Estimated by a model fitted to DFT

Formula  Space group  Case  Theory  Remark  Ε(+2/0) above the valence band maximum [eV]
diamond cubic Si  Fd-3m  As replacing a Si atom next to a Li_i interstitial  estimated HSE06  shallow levels aren't counted  0.89